Machine-learning estimates for real and hypothetical materials.

ML-r2SCAN+U run on AgNi8Fe4Li3O24 (space group P1) finished: effective mass of a hole (m*_h) = 6.9 m_0
ML-r²SCAN run on Sn3CaSe4 (space group Cm) finished: effective mass of a hole (m*_h) = 0.219 m_0
ML-HSE06 with spin-orbit coupling where it matters, averaged at 300 K, over all directions run on Sr2ErBiO6 (space group P21/c) finished: ⟨m_h*⟩ (HSE06) = 3.6 m_0
ML-r2SCAN+rVV10 run on HfLiCsSe3 (space group Cmcm) finished: effective mass of a hole (m*_h) = 0.57 m_0
ML-r²SCAN run on TaBiBa2O6 (space group Fm-3m) finished: effective mass of a hole (m*_h) = 0.39 m_0
ML-r²SCAN run on Zn2Sr2O2SeS (space group P3m1) finished: effective mass of a hole (m*_h) = 0.94 m_0
ML-r²SCAN run on PtCuF6 (space group P-1) finished: effective mass of a hole (m*_h) = 7.5 m_0
ML-r²SCAN run on ZrThF8 (space group P1) finished: effective mass of a hole (m*_h) = 14.3 m_0
ML-r2SCAN+U+rVV10 run on VPb2NaBr8 (space group P63/m) finished: effective mass of a hole (m*_h) = 3.10 m_0
ML-r²SCAN run on AlLaCaO4 (space group I4mm) finished: effective mass of a hole (m*_h) = 1.65 m_0
ML-r2SCAN+rVV10 run on SnPo8Bi8Pb3S8 (space group R-3m) finished: effective mass of a hole (m*_h) = 0.212 m_0
ML-r²SCAN run on HoS5H9O8N2 (space group C2) finished: effective mass of a hole (m*_h) = 7.0 m_0
ML-r²SCAN run on HgCs2B9Se9 (space group P31m) finished: effective mass of a hole (m*_h) = 2.07 m_0
ML-r2SCAN+rVV10 run on C3H5N4SrO6 (space group P-4) finished: effective mass of a hole (m*_h) = 16.8 m_0
ML-r2SCAN+U run on CuZnO2 (space group Pnnm) finished: effective mass of a hole (m*_h) = 1.90 m_0
ML-r²SCAN run on ordered Ba2Zr0.75Ti0.25Se0.5S3.5 (space group C2/m) finished: effective mass of a hole (m*_h) = 1.23 m_0